Machine-learning estimates, not calculations

We ran ML-predicted r2SCAN+rVV10 on Fm-3m Cu(110) on Pm-3m HfRu(110) and found that its interfacial work of separation is 3.86 J/m^2.
We ran ML-predicted r2SCAN+rVV10 on ScNi2(110) deposited on cubic SrZrO3(100) (remark: this method failed a lab check: work of separation) and found that its interfacial work of separation is 2.55 J/m^2.
When NiS(02-21) deposited on Ba2MgWO6(110) is calculated with ML-predicted r2SCAN+rVV10 (remark: this method failed a lab check: work of separation), the interfacial work of separation is 0.67 J/m^2.
We ran ML-predicted r2SCAN+rVV10 on TbHg(100) deposited on TiN(100) and found that its interfacial work of separation is 2.11 J/m^2.
We ran ML-predicted r2SCAN+rVV10 on P4/mmm TaRu(101) on Pnma TiSi(001) and found that its interfacial work of separation is 3.68 J/m^2.
When PtSi(101) deposited on TiGe2(111) is calculated with ML-predicted r2SCAN+rVV10, the interfacial work of separation is 2.14 J/m^2.
We ran ML-predicted r2SCAN+rVV10 on Ni3Sn4(100) deposited on CaI2(0001) (remark: this method failed a lab check: work of separation) and found that its interfacial work of separation is 0.51 J/m^2.
We ran ML-predicted r2SCAN+rVV10 on P63/mmc Ti3SiC2(0001) on Pna21 MgSiN2(010) (remark: this method failed a lab check: work of separation) and found that its interfacial work of separation is 3.15 J/m^2.
When ZrRh3(110) deposited on SrH2(100) is calculated with ML-predicted r2SCAN+rVV10 (remark: this method failed a lab check: work of separation), the interfacial work of separation is 2.29 J/m^2.
When CrB4(101) deposited on PtSb(10-10) is calculated with ML-predicted r2SCAN+rVV10, the interfacial work of separation is 1.62 J/m^2.
When P-3m1 Ta2C(0001) on Pm-3n Nb3Sn(110) is calculated with ML-predicted r2SCAN+rVV10, the interfacial work of separation is 4.7 J/m^2.
When BaO2(001) deposited on GaSb(100) is calculated with ML-predicted r2SCAN+rVV10, the interfacial work of separation is 0.53 J/m^2.